Ia-3 Y2O3(110) on F-43m AlP(100)
functional: ML-r2SCAN+rVV10 with HSE06 band edges
barrier height for holes going from Y$_{2}$O$_{3}$ to AlP: -2.9 eV

R3m GeTe(11-20) on P63/mmc SrIn2P2(0001)
functional: ML-r2SCAN+rVV10 with HSE06 band edges
barrier height for holes going from GeTe to SrIn$_{2}$P$_{2}$: 0.1 eV

La$_{2}$O$_{3}$(0001) [P$\bar{3}$m1] covered by As$_{2}$Te$_{3}$(100) [C2/m]
functional: ML-r2SCAN+rVV10 with HSE06 band edges
barrier height for holes going from As$_{2}$Te$_{3}$ to La$_{2}$O$_{3}$: 1.4 eV

InNbO$_{4}$(010) [Cmcm] covered by AgScO$_{2}$(0001) [R$\bar{3}$m]
functional: ML-r2SCAN+rVV10 with HSE06 band edges
barrier height for holes going from AgScO$_{2}$ to InNbO$_{4}$: 2.9 eV

Tm$_{2}$O$_{2}$S(0001) [P$\bar{3}$m1] covered by Cs$_{2}$O(10$\bar{1}$4) [R$\bar{3}$m], fit 2
functional: ML-r2SCAN+rVV10 with HSE06 band edges
remark: 4f levels left out
barrier height for holes going from Cs$_{2}$O to Tm$_{2}$O$_{2}$S: 0.9 eV

HfS$_{2}$(0001) [P$\bar{3}$m1] covered by MgAs$_{4}$(101) [P4$_{1}$2$_{1}$2], fit 2
functional: ML-r2SCAN+rVV10 with HSE06 band edges
barrier height for holes going from MgAs$_{4}$ to HfS$_{2}$: 1.1 eV

I41/amd BaCu2O2(001) on I41/amd TiO2(112)
functional: ML-r2SCAN+rVV10 with HSE06 band edges
barrier height for holes going from BaCu$_{2}$O$_{2}$ to TiO$_{2}$: 2.7 eV

CaCO$_{3}$(10$\bar{1}$4) [R$\bar{3}$c] covered by Bi$_{2}$O$_{2}$Se(112) [I4/mmm], fit 2
functional: ML-r2SCAN+rVV10 with HSE06 band edges
barrier height for holes going from Bi$_{2}$O$_{2}$Se to CaCO$_{3}$: 2.0 eV

GaSb(110) [F$\bar{4}$3m] covered by RbH(100) [Fm$\bar{3}$m]
functional: ML-r2SCAN+rVV10 with HSE06 band edges
barrier height for holes going from RbH to GaSb: -0.6 eV

Te$_{2}$O$_{5}$(10$\bar{1}$) [P2$_{1}$] covered by SrIn$_{2}$P$_{2}$(0001) [P6$_{3}$/mmc], fit 2
functional: ML-r2SCAN+rVV10 with HSE06 band edges
barrier height for holes going from SrIn$_{2}$P$_{2}$ to Te$_{2}$O$_{5}$: 2.5 eV

Cu$_{2}$HgSiTe$_{4}$(110) [I$\bar{4}$2m] covered by RhF$_{3}$(01$\bar{1}$2) [R$\bar{3}$c]
functional: ML-r2SCAN+rVV10 with HSE06 band edges
barrier height for holes going from RhF$_{3}$ to Cu$_{2}$HgSiTe$_{4}$: -1.6 eV

InGaN$_{2}$(100) [Pmc2$_{1}$] [wurtzite (11-20)] covered by ZnGeP$_{2}$(101) [I$\bar{4}$2d]
functional: ML-r2SCAN+rVV10 with HSE06 band edges
barrier height for holes going from ZnGeP$_{2}$ to InGaN$_{2}$: 0.8 eV

KAuO$_{2}$(011) [Pmmm] covered by LaAlO$_{3}$(110) [Pm$\bar{3}$m]
functional: ML-r2SCAN+rVV10 with HSE06 band edges
barrier height for holes going from LaAlO$_{3}$ to KAuO$_{2}$: -0.2 eV

ScNbO$_{4}$(010) [P2/c] covered by BaSnO$_{3}$(100) [Pm$\bar{3}$m]
functional: ML-r2SCAN+rVV10 with HSE06 band edges
barrier height for holes going from BaSnO$_{3}$ to ScNbO$_{4}$: 0.7 eV

TlSbTe$_{2}$(0001) [R$\bar{3}$m] covered by Mg$_{2}$NF(001) [I4$_{1}$/amd], fit 2
functional: ML-r2SCAN+rVV10 with HSE06 band edges
barrier height for holes going from Mg$_{2}$NF to TlSbTe$_{2}$: -1.3 eV

Sb$_{2}$Te$_{2}$Se(0001) [R$\bar{3}$m] covered by BaB$_{2}$Se$_{6}$(001) [Cmce]
functional: ML-r2SCAN+rVV10 with HSE06 band edges
barrier height for holes going from BaB$_{2}$Se$_{6}$ to Sb$_{2}$Te$_{2}$Se: -1.3 eV